| Formula | Method | Hole barrier from SrV2O6 into CaPtO3 [eV] |
|---|---|---|
| Pnma SrV2O6(101) on Cmcm CaPtO3(110) | ML-r2SCAN+rVV10 with HSE06 band edges | -1.93 |